These calculated values have been blurred a little, so none is exact.

Question: For Ba at the Hf position complexed with S at the O position (Ba_Hf–S_O) in monoclinic hafnium dioxide, what is the metastable (+3/+2) CTL below the CBM in approximate HSE06? Answer: about 4.82 eV.
The metastable (-1/-2) CTL below the CBM obtained with approximate HSE06 for Ca at the Hf position complexed with Mg at the Hf position (Ca_Hf–Mg_Hf) in monoclinic hafnium dioxide (remark: the host may rearrange around Ca_Hf–Mg_Hf(-2)) is about 4.35 eV.
Next is C on As's site next to interstitial H in zinc-blende AlAs (F-43m), where approximate HSE06 puts the metastable (-1/-2) CTL below the CBM at about 0.94 eV.
In approximate HSE06, the metastable (-3/-4) CTL below the CBM associated with Ga at the Hf position complexed with Ta at the Hf position (Ga_Hf–Ta_Hf) in ordered Hf₀.₅Zr₀.₅O₂ (Pc, no. 7, alloy in an ordered configuration) (remark: some electrons of Ga_Hf–Ta_Hf(-4) may be the host's own; the host may rearrange around Ga_Hf–Ta_Hf(-4)) is about -0.1 eV.
Applied to Al on Hf's site next to Si on Hf's site in monoclinic HfO2 (P21/c) (remark: some electrons of Al_Hf–Si_Hf(-3) may be the host's own), approximate HSE06 gives the metastable (-2/-3) CTL below the CBM as about 0.7 eV.
In this work, the metastable (+3/+2) CTL below the CBM for C at the O position complexed with Ca at the Zr position (C_O–Ca_Zr) in baddeleyite (zirconium oxide) (remark: the host may rearrange around C_O–Ca_Zr(+2)) at the approximate HSE06 level is about 3.3 eV.
Evaluating the metastable (-1/-2) CTL below the CBM for a substitutional In impurity complexed with an interstitial F atom (In_Ge–Fᵢ) in diamond-cubic germanium with approximate HSE06 gives about 0.23 eV.
The entry for Al at the Ga position complexed with a Zn vacancy defect (Al_Ga–Vac_Zn) in IGZO (InGaZnO₄) (P2/m, no. 10, alloy in an ordered configuration) (remark: the host may rearrange around Al_Ga–v_Zn(+1); a lower state of Al_Ga–v_Zn(+1) may be missing; the host may rearrange around Al_Ga–v_Zn(0); Al_Ga–v_Zn can rearrange into a lower defect) records the approximate HSE06 metastable (+1/0) CTL below the CBM as about 1.47 eV.
